Machine-learning estimates, not calculations

{"compound": "baddeleyite (ZrO2)", "system": "La–Co complex (La_Zr–Co_i)", "method": "estimated HSE", "remark": "shallow levels aren't counted", "(2+/+) charge transition level above the VBM [eV]": 1.42}
{"compound": "hafnon (HfSiO4)", "system": "vacancy–C complex (V_Si–C_i)", "method": "ML-HSE", "pairing energy (positive means attraction) for (V_Si–C_i)^{2+} formed from V_Si^{0} + C_i^{2+} [eV]": 6.75}
{"compound": "CuAu-type InGaAs2", "system": "La–Na complex (La_In–Na_In), ordered arrangement of the alloy atoms", "method": "ML-HSE", "remark": "shallow levels aren't counted", "(−/2−) charge transition level above the VBM [eV]": 0.25}
{"compound": "ZnO", "space_group": "P63mc", "system": "Mn migration by the interstitial mechanism, wurtzite, charge +1", "method": "ML-predicted r²SCAN", "migration barrier [eV]": 0.81}
{"compound": "HfO2", "space_group": "Pca21", "system": "Ti on Hf's site next to interstitial Co", "method": "surrogate HSE", "remark": "shallow levels aren't counted", "(2−/3−) charge transition level above the VBM [eV]": 5.44}
{"compound": "2H-WS2", "system": "Ag–Ti complex (Ag_W–Ti_W)", "method": "estimated HSE", "remark": "shallow levels aren't counted", "(−/2−) charge transition level below the CBM [eV]": 0.72}
{"compound": "zinc-blende GaAs", "space_group": "F-43m, no. 216", "system": "La–H complex (La_Ga–H_i)", "method": "ML-HSE", "pairing energy (positive means attraction) for (La_Ga–H_i)^{+} formed from La_Ga^{0} + H_i^{+} [eV]": 0.36}
{"compound": "InP", "space_group": "F-43m, no. 216", "system": "Mo interstitial migration, zinc-blende, doubly positive", "method": "ML-r²SCAN", "migration barrier [eV]": 1.23}
{"compound": "4H-SiC", "space_group": "P6_3mc, no. 186", "system": "As–Sn complex (As_Si–Sn_C)", "method": "estimated HSE", "pairing energy (positive means attraction) for (As_Si–Sn_C)^{2+} formed from As_Si^{+} + Sn_C^{+} [eV]": -0.27}
{"compound": "rock-salt MgO", "system": "Al–Ti complex (Al_Mg–Ti_Mg)", "method": "ML-HSE", "pairing energy (positive means attraction) for (Al_Mg–Ti_Mg)^{0} formed from Al_Mg^{+} + Ti_Mg^{0} + e⁻ [eV]": 0.14}
{"compound": "wurtzite GaN", "space_group": "P63mc", "system": "B on Ga's site next to Te on N's site", "method": "ML-predicted HSE", "pairing energy (positive means attraction) for (B_Ga–Te_N)^{3+} formed from B_Ga^{+} + Te_N^{2+} [eV]": 1.41}
{"compound": "ZnSe", "space_group": "F-43m, no. 216", "system": "S interstitial migration, zinc-blende, singly positive", "method": "ML-r²SCAN", "migration barrier [eV]": 0.66}
{"compound": "TiO2", "space_group": "I4_1/amd, no. 141", "system": "H interstitial migration, anatase, singly negative", "method": "ML-predicted r²SCAN", "migration barrier [eV]": 0.69}
{"compound": "C", "space_group": "Fd-3m", "system": "Si on C's site next to interstitial C", "method": "estimated HSE", "remark": "shallow levels aren't counted", "(+/0) charge transition level above the VBM [eV]": 1.18}
{"compound": "α-BeO", "system": "vacancy–K complex (V_O–K_i)", "method": "ML-predicted HSE", "pairing energy (positive means attraction) for (V_O–K_i)^{3+} formed from V_O^{2+} + K_i^{+} [eV]": -1.05}
{"compound": "wurtzite AlN", "system": "K–Zn complex (K_Al–Zn_Al)", "method": "ML-estimated HSE", "pairing energy (positive means attraction) for p-type limit, E_F = E_v [eV]": 0.45}
{"compound": "α-Al2O3", "system": "In–Mo complex (In_Al–Mo_Al)", "method": "ML-estimated HSE", "remark": "shallow levels aren't counted", "acceptor ionization energy (0/−) [eV]": 6.17}
{"compound": "2H-MoS2", "space_group": "P63/mmc", "system": "Ge on Mo's site next to P on S's site", "method": "ML-predicted HSE", "pairing energy (positive means attraction) for E_F = E_v + E_g/2 [eV]": -0.04}
{"compound": "antiferrodistortive SrTiO3", "system": "Mg–Si complex (Mg_Ti–Si_Ti)", "method": "ML-HSE", "pairing energy (positive means attraction) for (Mg_Ti–Si_Ti)^{0} formed from Mg_Ti^{0} + Si_Ti^{0} [eV]": 0.29}
{"compound": "rutile SnO2", "space_group": "P4_2/mnm, no. 136", "system": "Lu–vacancy complex (Lu_Sn–V_Sn)", "method": "ML-estimated HSE", "pairing energy (positive means attraction) for (Lu_Sn–V_Sn)^{2-} formed from Lu_Sn^{-} + V_Sn^{-} [eV]": 0.74}
{"compound": "Ta", "space_group": "Im-3m", "system": "B migration by the vacancy mechanism, bcc, on Ta's site, paired with a vacancy of Ta", "method": "ML-predicted r²SCAN", "migration barrier [eV]": 1.21}
{"compound": "2H-WSe2", "system": "Nb–Ti complex (Nb_W–Ti_W)", "method": "estimated HSE", "pairing energy (positive means attraction) for (Nb_W–Ti_W)^{3-} formed from Nb_W^{-} + Ti_W^{2-} [eV]": -1.05}
{"compound": "hexagonal La2O3", "space_group": "P-3m1, no. 164", "system": "Be–Mg complex (Be_La–Mg_La)", "method": "estimated HSE", "remark": "shallow levels aren't counted", "(2−/4−) charge transition level above the VBM [eV]": 5.15}
{"compound": "InGaZnO4", "space_group": "P2/m, no. 10", "system": "Ge–Li complex (Ge_In–Li_i), ordered arrangement of the alloy atoms", "method": "estimated HSE", "pairing energy (positive means attraction) for p-type limit, E_F = E_v [eV]": -0.24}
{"compound": "HfZrO4", "space_group": "Pc, no. 7", "system": "Be–vacancy complex (Be_Zr–V_O), ordered arrangement of the alloy atoms", "method": "ML-HSE", "pairing energy (positive means attraction) for neutral defects [eV]": 7.03}
{"compound": "Au", "space_group": "Fm-3m", "system": "As migration by the vacancy mechanism, fcc, on Au's site, paired with a vacancy of Au", "method": "ML-r²SCAN", "migration barrier [eV]": 0.58}
{"compound": "beta-Ga2O3", "space_group": "C2/m, no. 12", "system": "C–Na complex (C_O–Na_Ga)", "method": "ML-estimated HSE", "pairing energy (positive means attraction) for (C_O–Na_Ga)^{2+} formed from C_O^{4+} + Na_Ga^{2-} [eV]": 3.65}
{"compound": "CaF2", "space_group": "Fm-3m", "system": "Cu migration by the vacancy mechanism, fluorite-type, on Ca's site, paired with a vacancy of Ca, charge -1", "method": "ML-predicted HSE", "migration barrier [eV]": 1.9}
{"compound": "Y2O3", "space_group": "Ia-3, no. 206", "system": "Cl interstitial migration, bixbyite, singly positive", "method": "ML-r²SCAN", "migration barrier [eV]": 1.68}
{"compound": "rutile GeO2", "system": "Fe–Hf complex (Fe_Ge–Hf_Ge)", "method": "estimated HSE", "remark": "shallow levels aren't counted", "(2+/+) charge transition level above the VBM [eV]": 0.11}
{"compound": "beta-Si3N4", "space_group": "P63/m", "system": "C on N's site next to Sc on Si's site", "method": "estimated HSE", "pairing energy (positive means attraction) for (C_N–Sc_Si)^{2-} formed from C_N^{-} + Sc_Si^{-} [eV]": -1.3}
{"compound": "Si2N2O", "space_group": "Cmc21", "system": "Cu on Si's site next to interstitial F", "method": "ML-predicted HSE", "pairing energy (positive means attraction) for E_F = E_v + E_g/2 [eV]": -0.48}